A fitted model's guesses for known or invented materials:

Cu2MnS3 in P-3m1 / ML-r2SCAN+U / transverse sound speed 2.52 km/s